Output of a DFT surrogate for known or invented materials (not calculations):

We ran ML-r²SCAN+rVV10 with HSE06 band edges on the zircon-type ScPO₄(100)–Ti(0001) interface and found that its electron injection barrier is 1.8 eV.
We ran ML-r²SCAN on a learned potential's paths on strontium vacancy migration in orthorhombic strontium orthosilicate (Sr₂SiO₄) [Pnma] (ion charge: 2, path: the easiest) and found that its migration barrier is 1.1 eV.